Values estimated by a neural network:

orthorhombic AsMoO4 [Pna2_1] was studied in ML-r2SCAN+U, where its estimated VBM–CBM gap equals 1.05 eV.

Within ML-r²SCAN, cubic Nb31Rh31Zn2 [Pm-3m] is found to have an estimated VBM–CBM gap of 0.00 eV.